Machine-learning estimates, not calculations

Formula  Functional  Remark  Work of separation (WoS) [J m⁻²]
Fe3Si (110) grown on AlN (0001)B  estimated r2SCAN+rVV10  this method failed a lab check: work of separation  2.22
Os (10-10) grown on LiRhO2 (10-14)  estimated r2SCAN+rVV10  this method failed a lab check: work of separation  2.7
GaPO4 (0001) grown on GaSe (0001) [P6_3/mmc]  estimated r2SCAN+rVV10  -  0.33
LiPb (11-20) grown on K2Te (111)  estimated r2SCAN+rVV10  this method failed a lab check: work of separation  0.36